crystal	space group	functional	states at Fermi level with spin-orbit coupling [per eV per atom]
La4Ir2Ag	R-3m	ML-r²SCAN+rVV10	0.7
AuLaPtSi2	#129	ML-r2SCAN meta-GGA	0.31
Al7Pt	#225	ML-r2SCAN meta-GGA	0.32
NiPtZr2	#38	ML-r2SCAN meta-GGA	0.51
Co7Ir	Fm-3m	ML-r2SCAN meta-GGA	0.8
Au3GeIn4Tb2	#115	ML-r2SCAN meta-GGA	0.33
Mo5Ta2Ti9W2	#156	ML-r2SCAN meta-GGA	1.1
Au4BaCuMg2	#166	ML-r2SCAN meta-GGA	0.36